Calculated results with some random noise added

silicon, Sb replacing a Si atom paired with a Sb atom occupying a Si site / approximate HSE06 / energy released by the reaction Sb_Si(+1) + Sb_Si(+1) + 2 e⁻ → Sb_Si–Sb_Si(0): -0.03 eV